- Ba2MnHfO6 (space group No. 12), neutral vacant oxygen site, O-rich chemical potentials: ML-r²SCAN defect formation energy 3.9 eV